Approximate values from a learned model for real and hypothetical materials:

hexagonal MgZr3N4 in P63/mmc; ML-r²SCAN; intrinsic resistivity at 300 K: 72 μΩ cm
tetragonal Sr16La24Mg4Ag5Au6 in P4/mmm; ML-r²SCAN; intrinsic resistivity at 300 K: 132 μΩ cm